ML estimates for possibly hypothetical materials (not calculations):

ML-r2SCAN run on Ba5Y2O10 (space group C2221) finished: vib. free energy (50 K) = 43 meV/atom
ML-r2SCAN run on Sr2FeGaO5 (space group Imma) finished: vib. free energy (50 K) = 56 meV/atom
ML-r2SCAN+U run on SrNiTi2O6 (space group C2/c) finished: vib. free energy (50 K) = 67 meV/atom
ML-r2SCAN+U run on Ra2HfZrF10 (space group P21) finished: vib. free energy (50 K) = 43 meV/atom
ML-r2SCAN run on Hf5NaSb2 (space group I4/mcm) finished: vib. free energy (50 K) = 22 meV/atom
ML-r2SCAN run on Ba2LaNb5O15 (space group P1) finished: vib. free energy (50 K) = 61 meV/atom
ML-r2SCAN run on Ti5ZnSb3 (space group P63/mcm) finished: vib. free energy (50 K) = 34 meV/atom
ML-r2SCAN run on LiTlO2 (space group R-3m) finished: vib. free energy (50 K) = 47 meV/atom
ML-r2SCAN run on Pt8W (space group I4/mmm) finished: vib. free energy (50 K) = 21 meV/atom
ML-r2SCAN run on K4SrSi2O7 (space group P-1) finished: vib. free energy (50 K) = 64 meV/atom
ML-r2SCAN+rVV10 run on Cs2ThTl4P (space group Pmma) finished: vib. free energy (50 K) = 12 meV/atom
ML-r2SCAN+U run on GeMoSe4 (space group P63cm) finished: vib. free energy (50 K) = 32 meV/atom
ML-r2SCAN run on Y2WO6 (space group Pca21) finished: vib. free energy (50 K) = 67 meV/atom
ML-r2SCAN run on GaVO4 (space group Pnc2) finished: vib. free energy (50 K) = 76 meV/atom
ML-r2SCAN run on La2FeSi (space group P21/m) finished: vib. free energy (50 K) = 24 meV/atom
ML-r2SCAN run on Ba2TaAl3In2O12 (space group P21/c) finished: vib. free energy (50 K) = 70 meV/atom
ML-r2SCAN+rVV10 run on Al4GeTe8 (space group F-43m) finished: vib. free energy (50 K) = 26 meV/atom
ML-r2SCAN run on IrTa (space group Fd-3m) finished: vib. free energy (50 K) = 23 meV/atom
ML-r2SCAN run on Ba2PbO4 (space group I4/mmm) finished: vib. free energy (50 K) = 41 meV/atom
ML-r2SCAN+rVV10 run on ordered Hf0.5Ti0.5OS (space group P21) finished: vib. free energy (50 K) = 57 meV/atom
ML-r2SCAN run on OsSb4 (space group P-1) finished: vib. free energy (50 K) = 26 meV/atom
ML-r2SCAN+rVV10 run on Cr4SiTe8 (space group F-43m) finished: vib. free energy (50 K) = 26 meV/atom
ML-r2SCAN+U run on AlAsO4 (space group P21/c) finished: vib. free energy (50 K) = 88 meV/atom
ML-r2SCAN+rVV10 run on ordered W0.25Mo0.75S2 (space group P-6m2) finished: vib. free energy (50 K) = 55 meV/atom